Estimated by a model fitted to DFT

gallium mononitride (GaN), Ga-site vacancy adjacent to a vanadium interstitial defect by estimated DFT-HSE06 (remark: shallow levels aren't counted) => transition level above valence band (0/-1) 2.46 eV
Hf0.5Zr0.5O2 in hafnia's polar orthorhombic form, with Hf and Zr in alternate (001) planes, complex of a Sc atom occupying a Hf site and a missing Hf atom by ML-estimated HSE06 (remark: shallow levels aren't counted) => 0/-1 ionization level above the VBM 1.14 eV
4H-SiC, 1NN complex of a single F interstitial with Pt substituting for C by estimated HSE06 (remark: shallow levels aren't counted) => 0/-1 level, VBM-referenced 1.98 eV
hexagonal La2O3 [P-3m1], nearest-neighbour pair of B on the La sublattice and an interstitial Be atom by estimated HSE06 (remark: shallow levels aren't counted) => ε(+3/+2) above the valence band maximum 0.44 eV